SrMg2N2 (0001)/tungsten diselenide (0001) heterojunction by ML-r²SCAN+rVV10 with HSE06 band edges -> valence band discontinuity ΔEv (positive if higher in SrMg2N2) 0.62 eV
silicon (111)/orthorhombic cesium lead bromide (010) heterojunction by ML-r²SCAN+rVV10 with HSE06 band edges -> valence band discontinuity ΔEv (positive if higher in Si) 0.27 eV
scandium disilicate (010)/barium selenide (100) heterojunction by ML-r²SCAN+rVV10 with HSE06 band edges -> valence band discontinuity ΔEv (positive if higher in Sc2Si2O7) -2.62 eV
lead sesquioxide (100)/RuGa2 (111) heterojunction by ML-r²SCAN+rVV10 with HSE06 band edges -> valence band discontinuity ΔEv (positive if higher in Pb2O3) -1.85 eV